Values estimated by a neural network for possibly hypothetical materials.

With ML-DFT-r2SCAN, we obtain for monoclinic Sr₃FeVN₄ (space group Cm, monoclinic) a resistivity ρ at 300 K of 100 μΩ·cm.
Calculations on tetragonal SrIn₁₃Si₇Ir₁₅ (space group I4mm, tetragonal) with ML-DFT-r2SCAN yield a resistivity ρ at 300 K of 37.8 μΩ·cm.
With ML-DFT-r2SCAN, we obtain for rhombohedral Hf₆Al₇ (space group R-3m, rhombohedral) a resistivity ρ at 300 K of 41.4 μΩ·cm.
Calculations on orthorhombic YFe₂CuNi (space group I2₁2₁2₁, orthorhombic) with ML-DFT-PBEsol yield a resistivity ρ at 300 K of 19.6 μΩ·cm.
Calculations on tetragonal SrNiSi₃ (space group I4mm, tetragonal) with ML-DFT-r2SCAN yield a resistivity ρ at 300 K of 19.1 μΩ·cm.
With ML-DFT-r2SCAN, we obtain for hexagonal TmCuSr (space group P-62m, hexagonal) a resistivity ρ at 300 K of 64 μΩ·cm.
Calculations on hexagonal TiMo₂C₃ (space group P6₃/mmc, hexagonal) with ML-DFT-PBEsol yield a resistivity ρ at 300 K of 25.1 μΩ·cm.
Calculations on orthorhombic Hf₄ZrC₄ (space group Amm2, orthorhombic) with ML-DFT-r2SCAN yield a resistivity ρ at 300 K of 20.7 μΩ·cm.
Calculations on rhombohedral Na₁₂Zr₁₂O₅ (space group R3m, rhombohedral) with ML-DFT-PBEsol yield a resistivity ρ at 300 K of 42.0 μΩ·cm.
Calculations on Ba2Ni3As4 (space group Fmmm) with ML-DFT-r2SCAN yield a resistivity ρ at 300 K of 82 μΩ·cm.
With ML-DFT-r2SCAN, we obtain for orthorhombic Mg₂₆O₂₅ (space group Pmmm, orthorhombic) a resistivity ρ at 300 K of 23.8 μΩ·cm.
With ML-DFT-r2SCAN, we obtain for hexagonal Li₂CoSi₃ (space group P6₃/mmc, hexagonal) a resistivity ρ at 300 K of 24.7 μΩ·cm.